{"compound": "Ga₄SnN₂Se", "space_group": "No. 121", "system": "at 300 K", "method": "ML-r2SCAN+rVV10", "frequency at 90% cumulative lattice thermal conductivity [cm^-1]": 125}
{"compound": "La₅Sc₂Zn₁₀Ag₈", "space_group": "No. 162", "method": "ML-r²SCAN", "density of electronic states at εF [per eV per atom]": 0.674}
{"compound": "La₆₀Zn₆In₉Cu₅", "space_group": "No. 36", "method": "ML-r²SCAN", "electronic density of states at the Fermi level N(EF) [per eV per atom]": 1.02}
{"compound": "Ca(AlH₄)₂", "space_group": "No. 84", "method": "ML-r²SCAN", "lattice vibrational free energy at 600 K [meV/atom]": 90}
{"compound": "AlSb₀.₂₅As₀.₇₅/Ge interface on a (001) In₀.₃₁₂₅Al₀.₆₈₇₅As substrate", "method": "ML-HSE06 with spin–orbit coupling", "predicted Eg(AlAs₀.₇₅Sb₀.₂₅) [eV]": 1.58}
{"compound": "Rh₃Zn₂Ga", "space_group": "No. 65", "method": "ML-r²SCAN", "universal elastic anisotropy (AU)": 0.225}
{"compound": "Sc₂CoNi", "space_group": "No. 225", "method": "ML-r²SCAN", "B/G": 1.72}
{"compound": "AgAuGa4", "space_group": "P4/mmm", "method": "ML-r²SCAN", "(ρλ)_max (worst transport axis) [×10⁻¹⁶ Ω m²]": 12.2}
{"compound": "Sr₂La₂CoTe₂O₁₂", "space_group": "No. 148", "method": "ML-r²SCAN", "energy of the lowest non-ferromagnetic order relative to the ferromagnetic state [meV per magnetic atom]": -3}
{"compound": "MnRuPdGa", "space_group": "No. 216", "method": "ML-r²SCAN", "position of the reflectivity dip [nm]": 500}
{"compound": "Ba₂VO₂(SeO₃)₂Cl", "space_group": "No. 4", "method": "ML-r²SCAN", "cohesive energy per atom [eV per atom]": 4.87}
{"compound": "Cs₂(HBr)₄(HBr₂)Br", "space_group": "No. 14", "method": "ML-r2SCAN shifted to the HSE06 gap", "maximum theoretical PV efficiency for a 0.5-micrometer-thick absorber (direct absorption only) [%]": 0.0}
{"compound": "Hf₂Zr₈TaTi₂Pt₂", "space_group": "No. 160", "method": "ML-r²SCAN", "L* value": 81.0}
{"compound": "Sr4PdSe3", "space_group": "Pm-3m", "method": "ML-r2SCAN+rVV10", "modulus of elasticity [GPa]": 71}
{"compound": "ZrSbAg₂", "space_group": "No. 123", "method": "ML-r²SCAN", "ħω of the lowest plasmon [eV]": 13.2}
{"compound": "LaBi₂O₄F", "space_group": "No. 126", "system": "(100) slab, from the bulk band edges", "method": "ML-HSE06", "conduction band minimum below the vacuum level [eV]": 3.76}